Output of a DFT surrogate (not simulated directly)

| formula | space group | method | effective hole mass parallel to the ab plane [m0] |
|---|---|---|---|
| Rb$_3$Tl$_3$SnCl$_8$ | R$\bar{3}$m | ML-r2SCAN+rVV10 | 8.5 |
| KSb$_4$O$_6$I | P6/mmm | ML-r2SCAN+rVV10 | 0.59 |
| Nb$_3$SPBr$_3$Cl$_3$ | P3m1 | ML-r2SCAN+rVV10 | 6.6 |
| Zn$_3$In$_2$Cr$_{12}$S$_{24}$ | I$\bar{4}$m2 | ML-r2SCAN meta-GGA | 4.8 |
| BaTaNbO$_6$ | P3 | ML-r2SCAN meta-GGA | 2.73 |
| Mo$_3$H$_8$S$_6$N$_2$O$_2$ | P4/m | ML-r2SCAN+U+rVV10 | 5.4 |
| CuGe$_3$O$_4$ | P$\bar{6}$2c | ML-r2SCAN meta-GGA | 4.0 |
| CsIBr$_6$ | R$\bar{3}$ | ML-r2SCAN meta-GGA | 3.4 |
| Cs2ScF6 | P-3m1 | ML-r2SCAN meta-GGA | 13.6 |
| U$_2$H$_2$SeSBr$_2$ | P$\bar{4}$m2 | ML-r2SCAN+rVV10 | 12.4 |
| Cs$_2$MgF$_4$ | I4/mmm | ML-r2SCAN meta-GGA | 5.0 |
| NaBa$_3$TaO$_6$ | R$\bar{3}$c | ML-r2SCAN meta-GGA | 6.5 |
| LiAgCl$_2$ | P3m1 | ML-r2SCAN+rVV10 | 1.88 |
| Y2Ag2O2SeS | P4mm | ML-r2SCAN meta-GGA | 0.61 |
| zinc nitride fluoride | R$\bar{3}$m | ML-r2SCAN meta-GGA | 0.98 |
| Cs$_3$BaCd$_2$F$_9$ | P$\bar{3}$m1 | ML-r2SCAN meta-GGA | 1.90 |
| strontium aluminate | P$\bar{6}$2m | ML-r2SCAN meta-GGA | 5.8 |
| Li4BeI4 | I4/m | ML-r2SCAN+rVV10 | 4.6 |
| Sr$_8$P$_5$At | I$\bar{4}$ | ML-r2SCAN+rVV10 | 0.87 |
| LaYP2O8 | I-4m2 | ML-r2SCAN meta-GGA | 2.42 |
| RbScSnBr$_6$ | P312 | ML-r2SCAN+rVV10 | 8.1 |
| Rb$_3$KRu$_2$O$_8$ | P$\bar{3}$m1 | ML-r2SCAN meta-GGA | 18.9 |
| Sr3Ni2O8 | R-3m | ML-r2SCAN+U | 3.5 |
| Li$_2$NiTe$_2$ | P$\bar{3}$m1 | ML-r2SCAN+U | 0.61 |
| Sr$_3$Mn$_3$(TeO$_6$)(PO$_4$)$_2$ | P321 | ML-r2SCAN+U | 16.5 |
| Rb$_2$TeI$_4$Cl$_2$ | I4/mmm | ML-r2SCAN+rVV10 | 0.74 |
| TlNiCl$_3$ | P6$_3$/mmc | ML-r2SCAN+U+rVV10 | 2.12 |
| RbCdPaS$_4$ | I4mm | ML-r2SCAN+rVV10 | 0.94 |
| CaNiCoF$_6$ | P$\bar{3}$1c | ML-r2SCAN+U | 37 |
| CsAlCr$_2$SnCl$_{12}$ | P312 | ML-r2SCAN+U+rVV10 | 19.5 |
| MgCdTe$_2$ | P$\bar{4}$m2 | ML-r2SCAN+rVV10 | 0.75 |
| La5AgS8 | I-4 | ML-r2SCAN+rVV10 | 1.07 |